Machine-learning estimates for materials that may not exist (not first-principles results).

RbMnO4 in Pnma
functional: ML-DFT-r2SCAN
integrated molar absorption coefficient of the strongest IR band: 471 km/mol

LiCa(NH2)3 in C2/c
functional: ML-DFT-r2SCAN
integrated molar absorption coefficient of the strongest IR band: 440 km/mol

cobalt tantalum fluoride CoTa2F12 in P-1
functional: ML-r2SCAN+U+rVV10 and HSE06
integrated molar absorption coefficient of the strongest IR band: 911 km/mol

cesium aluminum oxide Cs4Al2O5 in C2/c
functional: ML-r2SCAN+U and HSE06
integrated molar absorption coefficient of the strongest IR band: 1211 km/mol

Bi6TiO8(TaO4)2 in C2
functional: ML-DFT-r2SCAN
integrated molar absorption coefficient of the strongest IR band: 4304 km/mol

yttrium molybdenum oxide Y7Mo7O30 in R-3
functional: ML-PBEsol+U
integrated molar absorption coefficient of the strongest IR band: 6813 km/mol

Ca2Se3O8 in C2/c
functional: ML-DFT-r2SCAN
integrated molar absorption coefficient of the strongest IR band: 1117 km/mol

SrCu2GeS4 in I222
functional: ML-DFT-r2SCAN
integrated molar absorption coefficient of the strongest IR band: 397 km/mol

barium vanadium tin oxide Ba3V6SnO14 in P2_12_12_1
functional: ML-DFT-r2SCAN
integrated molar absorption coefficient of the strongest IR band: 2158 km/mol

Sc3InSn4Sb4O24 in P42nm
functional: ML-DFT-r2SCAN
integrated molar absorption coefficient of the strongest IR band: 5515 km/mol

Cu2CaSiS4 in Pmn2_1
functional: ML-DFT-r2SCAN
integrated molar absorption coefficient of the strongest IR band: 545 km/mol

KGd(SO4)2 in I41md
functional: ML-DFT-r2SCAN
integrated molar absorption coefficient of the strongest IR band: 1952 km/mol

C7H12O10PbS in P-1
functional: ML-r2SCAN+rVV10 and r2SCAN
integrated molar absorption coefficient of the strongest IR band: 6731 km/mol

CaBe2N2 in I4/mcm
functional: ML-DFT-r2SCAN
integrated molar absorption coefficient of the strongest IR band: 2573 km/mol

BaNi(SeO4)2 in P4_122
functional: ML-r2SCAN+U and HSE06
integrated molar absorption coefficient of the strongest IR band: 1160 km/mol

ZnTaO2P in Pmc2_1
functional: ML-DFT-r2SCAN
integrated molar absorption coefficient of the strongest IR band: 1258 km/mol

NiCrO3 in P-1
functional: ML-r2SCAN+U and HSE06
integrated molar absorption coefficient of the strongest IR band: 886 km/mol

FrK4Pu4Tl7F24 in C2/m
functional: ML-DFT-r2SCAN
integrated molar absorption coefficient of the strongest IR band: 1168 km/mol

lead manganese chromium oxide Pb2Mn2CrO9 in P-1
functional: ML-r2SCAN+U and HSE06
integrated molar absorption coefficient of the strongest IR band: 2000 km/mol

MgPtWO6 in P312
functional: ML-DFT-r2SCAN
integrated molar absorption coefficient of the strongest IR band: 3231 km/mol

ZnAlPS in Pmn2_1
functional: ML-r2SCAN+rVV10 and r2SCAN
integrated molar absorption coefficient of the strongest IR band: 364 km/mol

Rb2Ba3Cu2P2S10 in C2/m
functional: ML-r2SCAN+rVV10 and r2SCAN
integrated molar absorption coefficient of the strongest IR band: 1019 km/mol

rubidium palladium lanthanum sulfide Rb2Pd3LaS6 in Fmmm
functional: ML-r2SCAN+U and PBEsol+U
integrated molar absorption coefficient of the strongest IR band: 378 km/mol

Ca3(BO3)(PO4) in Cm
functional: ML-DFT-r2SCAN
integrated molar absorption coefficient of the strongest IR band: 1218 km/mol